Estimates from a network trained on simulations for possibly hypothetical materials.

* Y₅KS₈ (C2/m, monoclinic): ML-r2SCAN meta-GGA ε_elec from r2SCAN 5.06